Values estimated by a neural network for materials that may not exist (not simulated directly).

ML-r2SCAN run on YLiAs₂O₇ in C2, monoclinic finished: predicted band gap Eg = 4.70 eV
ML-r2SCAN+U+rVV10 run on Zn₃Ti₇Cs₁₆F₅₀ in Imm2, orthorhombic finished: me* = 48 m_0